Formula, Space group, Method, Formation energy [eV per atom]
HfZn2, Cmme, ML-r²SCAN, -0.2
tetragonal Br2 Ga1 Pt5, I4/mmm, ML-r²SCAN, -0.3